Predictions of a model fitted to DFT for possibly hypothetical materials

With ML-r2SCAN+rVV10, we obtain for the (211) surface of Tl2BiCuF6 in Fm-3m a valence band maximum below the vacuum level of 4.2 eV. With ML-r²SCAN, we obtain for Zr3Ga in contact with a-HfSiO4 (remark: a learned potential made the glass; this method failed a lab check) an effective gate work function φm,eff of 3.9 eV. Calculations on a V5Si3 (100)/LaGaO3 (100) Schottky contact with ML-r2SCAN+rVV10 with HSE06 band edges (remark: this method failed a lab check) yield a ΦBn of 1.6 eV. Calculations on dilute-limit Ta incorporation in cubic Fe in Im-3m with ML-r²SCAN yield a heat of solution with respect to the pure elemental solute of -0.1 eV. Calculations on amorphous Ti11Ge10Sb79 (at.%) with ML-r2SCAN+rVV10 (remark: a learned potential made the glass) yield a mass density of 5.9 g/cm³. Calculations on Cu (111) bonded to X1 oxyorthosilicate-type La2SiO5 (100) with ML-r2SCAN+rVV10 with HSE06 band edges yield a ΦBn of 2.9 eV. Calculations on a GaSb channel with an a-Ga0.6Ca0.4O1.11N0.12 dielectric with ML-r2SCAN with hybrid band edges (remark: a learned potential made the glass; this method failed a lab check) yield a conduction band offset (CBO, Ga0.6Ca0.4O1.11N0.12 minus GaSb) of 0.9 eV. Calculations on the (100) face of orthorhombic BaSc2Te4 in Pnma with ML-r²SCAN yield a valence band maximum below the vacuum level of 4.2 eV.